Rough figures, taken from calculations and perturbed at random

beta-Si3N4 (P63/m), missing N atom
functional: approximate HSE06
+3/+1 transition level relative to the CBM (downward): 5.15 eV

cubic diamond (C), H_i interstitial beside Mg in place of one C atom
functional: approximate HSE06
remark: at or just beyond a band edge in HSE06
energy of the +2/+1 transition below the conduction band bottom: 5.06 eV